Surrogate-model predictions

tetragonal SrMoO4(001) on a cubic CaO(100) substrate
functional: ML-r2SCAN+rVV10
work of interfacial separation: 0.6 J/m²

α-V2C(010) on a hexagonal Hf(10-10) substrate
functional: ML-r2SCAN+rVV10
work of interfacial separation: 4.9 J/m²

rutile IrO2(110) on a cubic Li2AgSb(110) substrate
functional: ML-r2SCAN+rVV10
remark: this method failed a lab check: work of separation
work of interfacial separation: 2.5 J/m²

rock-salt PaN(111) on a TiSi2(001) (Cmcm) substrate
functional: ML-r2SCAN+rVV10
work of interfacial separation: 3.2 J/m²

tetragonal CuAl2(110) on a zinc-blende ZnTe(111)B substrate
functional: ML-r2SCAN+rVV10
remark: this method failed a lab check: work of separation
work of interfacial separation: 0.9 J/m²

cubic InAs(100) on a monoclinic BaBiO3(111) substrate
functional: ML-r2SCAN+rVV10
work of interfacial separation: 1.3 J/m²

cubic YIr2(110) on a cubic LaPd3(110) substrate
functional: ML-r2SCAN+rVV10
work of interfacial separation: 3.7 J/m²

zinc-blende BeTe(110) on a monoclinic SrNb2O6(010) substrate
functional: ML-r2SCAN+rVV10
work of interfacial separation: 0.8 J/m²

oP10-CrB4(001) on a hexagonal Ti2InN(0001) substrate
functional: ML-r2SCAN+rVV10
work of interfacial separation: 5.3 J/m²

P63mc AlN(10-10) on Pnma LaLuO3(111)
functional: ML-r2SCAN+rVV10
work of interfacial separation: 2 J/m²

Pa-3 MgSe2(110) on F-43m ZrCoBi(110)
functional: ML-r2SCAN+rVV10
work of interfacial separation: 2.3 J/m²

Fm-3m YH2(111) on I4/mcm CuAl2(110)
functional: ML-r2SCAN+rVV10
work of interfacial separation: 1.6 J/m²

fluorite ThO2(111) on an orthorhombic As2SO6(001) substrate
functional: ML-r2SCAN+rVV10
work of interfacial separation: 0.5 J/m²

hexagonal LaGa2(10-12) on an orthorhombic FeAl3Si2(001) substrate
functional: ML-r2SCAN+rVV10
work of interfacial separation: 2.6 J/m²

Pnma Cr3C2(001) on P4/nmm ThOSe(001)
functional: ML-r2SCAN+rVV10
remark: this method failed a lab check: work of separation
work of interfacial separation: 1.7 J/m²

Im-3m V(110) on P63/mcm Y5Ge3(0001)
functional: ML-r2SCAN+rVV10
work of interfacial separation: 2.9 J/m²

Pm-3m MgPd(100) on F-43m BP(110)
functional: ML-r2SCAN+rVV10
remark: this method failed a lab check: work of separation
work of interfacial separation: 2.5 J/m²

tetragonal Ni3P(110) on a tetragonal SrNb4O6(001) substrate
functional: ML-r2SCAN+rVV10
work of interfacial separation: 1.5 J/m²

I4/mcm Ni2B(101) on P21/m HfTe3(001)
functional: ML-r2SCAN+rVV10
work of interfacial separation: 1.5 J/m²

Fd-3m HfW2(110) on Pnma GaO2H(100)
functional: ML-r2SCAN+rVV10
remark: this method failed a lab check: work of separation
work of interfacial separation: 2.5 J/m²

I4/mmm Pa(101) on 6H SiC(0001)B
functional: ML-r2SCAN+rVV10
remark: this method failed a lab check: work of separation
work of interfacial separation: 4.9 J/m²

tetragonal Ba2PbO4(001) on an orthorhombic TcP3(100) substrate
functional: ML-r2SCAN+rVV10
work of interfacial separation: 0.5 J/m²

cubic LaP(100) on a tetragonal MgF2(100) substrate
functional: ML-r2SCAN+rVV10
work of interfacial separation: 0.4 J/m²

ScPO4(100)/Tl(0001) interface
functional: ML-r2SCAN+rVV10
remark: this method failed a lab check: a work of adhesion's change between two substrates
work of separation (WoS): 0.4 J/m²

LaScO3(010)/TiAl(101) interface
functional: ML-r2SCAN+rVV10
remark: this method failed a lab check: a work of adhesion's change between two substrates
work of separation (WoS): 1.8 J/m²

tetragonal NbTe4(100) on a trigonal BeF2(10-11) substrate
functional: ML-r2SCAN+rVV10
remark: this method failed a lab check: work of separation
work of interfacial separation: 0.3 J/m²

trigonal Cs2PtC2(10-10) on a monoclinic LaTaO4(001) substrate
functional: ML-r2SCAN+rVV10
work of interfacial separation: 0.7 J/m²

hexagonal V2AlC(0001) on an orthorhombic FeP2(001) substrate
functional: ML-r2SCAN+rVV10
remark: this method failed a lab check: work of separation
work of interfacial separation: 5 J/m²

Fm-3m Co(110) on Pbcm TlF(001)
functional: ML-r2SCAN+rVV10
remark: this method failed a lab check: work of separation
work of interfacial separation: 1 J/m²

P63/mmc Ru(0001) on Pnma Nb2C(100)
functional: ML-r2SCAN+rVV10
work of interfacial separation: 4 J/m²

C15 YNi2(111) on an orthorhombic Ca3VN3(010) substrate
functional: ML-r2SCAN+rVV10
remark: this method failed a lab check: work of separation
work of interfacial separation: 2 J/m²

C15 LuIr2(111) on a trigonal Ag2BaS2(0001) substrate
functional: ML-r2SCAN+rVV10
remark: this method failed a lab check: work of separation
work of interfacial separation: 2.4 J/m²